Output of a DFT surrogate for possibly hypothetical materials (not calculations).

Crystal & Symmetry & System & Method & Remark & Ionisation energy of the defect's deepest level with respect to the closer band edge [eV] \\
\hline
zinc selenite & #62 & Li_Zn & ML-r2SCAN+rVV10, against HSE06's band edges & - & 0.70 \\
Cu2ZnSiTeSe3 & Cm & Pt on Cu's site & ML-r2SCAN, against HSE06's band edges & - & 0.51 \\
zinc sulphide & #186 & Ag_i & ML-r2SCAN, against HSE06's band edges & - & 0.49 \\
CsGeOF & #33 & Zn_Ge & ML-r2SCAN, against HSE06's band edges & - & 1.06 \\
Ge4TeS3 & #2 & P_S & ML-r2SCAN+rVV10, against HSE06's band edges & - & 0.187 \\
MgCO3 & R-3c & interstitial Ga & ML-r2SCAN, against HSE06's band edges & - & 3.02 \\
β-silicon triboride & - & S_i & ML-r2SCAN, against HSE06's band edges & - & 0.80 \\
TbSb3Se6 & #11 & H_i & ML-r2SCAN+rVV10, against HSE06's band edges & 4f levels left out & 0.409 \\
HgCd3S4 & #215 & Tl_Cd & ML-r2SCAN+rVV10, against HSE06's band edges & - & 0.314 \\
In3AsP2 & #36 & Si_P & ML-r2SCAN+rVV10, against HSE06's band edges & - & 0.160 \\
La3Al5HfO14 & #150 & Co_i & ML-r2SCAN, against HSE06's band edges & - & 2.83 \\
Ag2GeSe2S & #36 & H_i & ML-r2SCAN+rVV10, against HSE06's band edges & - & 0.332 \\
In2SiO5 & #58 & Cl_i & ML-r2SCAN, against HSE06's band edges & - & 1.61 \\
InSnAs & #44 & N_i & ML-r2SCAN+rVV10, against HSE06's band edges & - & 0.116 \\
MgBeSi2As4 & #82 & Cl_i & ML-r2SCAN, against HSE06's band edges & - & 0.64 \\
Bi2OSe2 & #129 & Cr_Bi & ML-r2SCAN+rVV10, against HSE06's band edges & - & 0.318 \\
BiIn7Sb2Te6 & #5 & Ni_In & ML-r2SCAN, against HSE06's band edges & - & 0.236 \\
Cs2PbO2 & #2 & As_O & ML-r2SCAN+rVV10, against HSE06's band edges & - & 1.24 \\
MgAl2SbAsSe4 & #156 & Cu_i & ML-r2SCAN+rVV10, against HSE06's band edges & - & 0.359 \\
B5As4P & #160 & H_i & ML-r2SCAN, against HSE06's band edges & - & 0.69 \\
lanthanum tantalate & #57 & Zn_i & ML-r2SCAN, against HSE06's band edges & - & 0.76 \\
barium tetragermanate & #150 & Ga_Ge & ML-r2SCAN, against HSE06's band edges & - & 1.68 \\
Cd2SnSiP4 & #82 & Bi_Sn & ML-r2SCAN, against HSE06's band edges & - & 0.86 \\
Ag2HgSnTeS3 & #8 & Co_i & ML-r2SCAN+rVV10, against HSE06's band edges & - & 0.164 \\